Machine-learning estimates, not calculations

compound & space group & case & theory & migration barrier [eV] \\
\hline
SiC & P6$_3$mc & F–vacancy pair moving on the C sublattice, 4H, -1 charge state & ML-predicted r²SCAN & 3.68 \\
HfSiO$_4$ & I4$_1$/amd & interstitial vanadium diffusion, zircon-type, neutral & ML-predicted r²SCAN & 0.9 \\
GaAs & F-43m & S migration by the interstitial mechanism, zinc-blende, charge -2 & ML-estimated r²SCAN & 1.09 \\
AlAs & F$\bar{4}$3m & W–vacancy pair moving on the Al sublattice, zinc-blende, neutral & estimated r²SCAN & 2.24 \\